Machine-learning estimates, not calculations

Crystal & Space group & System & Method & Remark & Result \\
\hline
quartz-type GeO2 & - & Zn_Ge substitution beside a Cl_O substitution & estimated HSE06 & shallow levels aren't counted & transition level above valence band (+1/0) 1.37 eV \\
CuAu-type InGaAs2 & - & Fe replacing a Ga atom paired with Ta substituting for Ga, an ordered alloy & ML-estimated HSE06 & - & complex binding energy for total charge 0 0.43 eV \\
wurtzite GaN & P63mc & Be-on-Ga substitution paired with an extra Ga atom between lattice sites at nearest-neighbour distance & estimated HSE06 & - & defect-pair binding energy for Be_Ga(-1) + Ga_i(+3) → Be_Ga–Ga_i(+2) 4.18 eV \\
molybdenite (MoS2) & P63/mmc & B on Mo's site next to B on Mo's site & surrogate HSE06 & - & complex binding energy for total charge -2 0.34 eV \\
monoclinic HfO2 & P21/c & C_i-Mn_i pair & surrogate HSE06 & - & binding energy of the +6 complex -1.33 eV \\
alpha-quartz SiO2 & - & nearest-neighbour configuration of F substituting for O and substitutional Te on the O site & ML-predicted HSE06 & shallow levels aren't counted & +3/+2 ionization level above the VBM 0.12 eV \\
zinc-blende InP & F-43m & Nb substituting for In beside As on the In site & ML-predicted HSE06 & - & pair binding energy (As_In(+2) + Nb_In(+2) → As_In–Nb_In(+4)) -1.01 eV \\
wurtzite BeO & P63mc & C_O substitutional defect in the first coordination shell of Be at an interstitial site & surrogate HSE06 & - & reaction energy gain for C_O(-1) + Be_i(+2) → C_O–Be_i(+1) 3.88 eV \\
β-Ga2O3 & - & nearest-neighbor pair of substitutional selenium on the oxygen sublattice and niobium at a gallium site & estimated HSE06 & shallow levels aren't counted & ε(+1/0) − E_V 3.44 eV \\
monoclinic ZrO2 & - & one In atom in place of a host Zr atom as a nearest neighbour of Si at a site normally held by Zr & surrogate HSE06 & - & charge-conserving binding energy for In_Zr(-1) + Si_Zr(-2) → In_Zr–Si_Zr(-3) -0.1 eV \\
β-Si3N4 & - & Ba on Si's site next to Ta on Si's site & ML-predicted HSE06 & - & complex binding energy with E_F at the conduction band's bottom -0.77 eV \\
theta-Al2O3 & - & substitutional Ca on the Al sublattice next to Si replacing an Al atom & ML-estimated HSE06 & - & reaction energy gain for Ca_Al(0) + Si_Al(+1) → Ca_Al–Si_Al(+1) 0.29 eV \\
silicon & - & complex of Pd at a Si site and a Ni atom at an interstitial site & ML-predicted HSE06 & - & binding energy (positive if they attract) (Pd_Si(+1) + Ni_i(0) → Pd_Si–Ni_i(+1)) 0.41 eV \\
zinc-blende ZnSe & F-43m & Hf at a Zn site next to a missing Se atom & ML-HSE06 & - & binding energy when E_F lies at the conduction band's bottom 1.66 eV \\
diamond & - & O on C's site next to interstitial C & estimated HSE06 & - & binding energy (positive if they attract) (O_C(0) + C_i(0) → O_C–C_i(0)) 5.34 eV \\
4H-SiC & P63mc & complex of a potassium interstitial and an oxygen interstitial & ML-estimated HSE06 & - & binding energy (positive if they attract) (K_i(+1) + O_i(-2) → K_i–O_i(-1)) 1.49 eV \\
hexagonal La2O3 & P-3m1 & complex of H at an interstitial site and one P atom in place of a host O atom at nearest-neighbour separation & estimated HSE06 & - & binding energy (positive if they attract) (P_O(-1) + H_i(+1) → P_O–H_i(0)) 1.23 eV \\
bixbyite In2O3 & - & Cd at an In site next to Hf at an In site & ML-predicted HSE06 & shallow levels aren't counted & +1/0 level relative to the VBM 0.41 eV \\
OSn & P4/nmm & interstitial vanadium diffusion, tetragonal, q = +2 & ML-predicted HSE06 & - & migration barrier 0.96 eV \\
zinc-blende GaAs & - & W occupying one Ga site immediately neighbouring In on the Ga sublattice & estimated HSE06 & - & fixed-charge binding energy (q = +1) 0.06 eV \\
tetragonal SrTiO3 & - & nearest-neighbour configuration of substitutional Hf on the Sr site and the La_Sr substitutional defect & ML-predicted HSE06 & - & stabilization energy of the pair in Hf_Sr(+2) + La_Sr(+1) → Hf_Sr–La_Sr(+3) -0.07 eV \\
wurtzite AlN & - & single Cr interstitial next to an interstitial N atom & ML-estimated HSE06 & - & binding energy (positive if they attract) (Cr_i(0) + N_i(-3) → Cr_i–N_i(-3)) 1.34 eV \\
fluorite CaF2 & - & first-neighbour pair formed by In on the Ca sublattice and a single In atom replacing Ca & ML-HSE06 & shallow levels aren't counted & transition level above valence band (+2/0) 7.08 eV \\
germanium & - & Bi on Ge's site next to N on Ge's site & estimated HSE06 & - & Fermi-level-dependent binding energy at the conduction band's bottom 1.32 eV \\